| crystal | space group | functional | unscreened plasma energy of free electrons [eV] |
|---|---|---|---|
| PSc3Se2 | #12 | ML-r2SCAN | 3.71 |
| Ca9YCu6Ni6 | P312 | ML-r2SCAN | 2.68 |